Machine-learning estimates, not calculations

1. Pnma PtSi(100) on Fm-3m Rb2PtCl6(111): surrogate r2SCAN+rVV10 (remark: this method failed a lab check: work of separation) work per unit area to separate the interface into two free surfaces 0.78 J m⁻²
2. trigonal CaCd2P2(10-11) on a rhombohedral Y6WO12(11-20) substrate: surrogate r2SCAN+rVV10 work per unit area to separate the interface into two free surfaces 0.91 J m⁻²